Neural-network predictions (not first-principles results)

With ML-r2SCAN meta-GGA, we obtain for Sc14Si16B12C27N3 (C2/m) a shear elastic modulus of 148 GPa.
Calculations on K2ZrTe3 (P21/c) with ML-r2SCAN+rVV10 yield a shear elastic modulus of 10 GPa.